Estimates, from a fitted model

# ML-estimated fundamental band gap [electronvolts]
Ge0.13TePb0.87 | 0.30
BS0.05N0.95 | 5.45
Sm0.06Pr0.94AsS | 1.01
Si0.6C0.4O2 | 8.30
CuN8O32F16 | 3.04
Ca3Dy2S5Cl2 (I4/mmm) | 3.31
BaYAgS3 (Cmcm) | 2.64
CsMo6Se1.75S5.25 | 0.82
Cs4PbF6 | 5.56
TmSBr | 3.82
Li1.9Na0.1IrO3 | 0.34
RbFe5S8 | 0.68
KMg2P2 | 1.88
Na1.9Cs0.1Te | 2.46
MnC2Cl2O4F4 | 2.76
HfAg2Br6 | 3.19
Yb2MnO4 (Fd-3m) | 3.53
AuIn0.5Bi0.5Se2 | 0.67
CsSn0.06Pb0.94I3 | 1.69
BaP2SeO8 | 5.22
Pb0.86Ge0.14Se | 0.25
Cu2NiSnS4 | 1.22
CsBa2V0.12Nb2.88O10 | 3.22
Tm0.94Lu0.06V2BiO8 | 2.63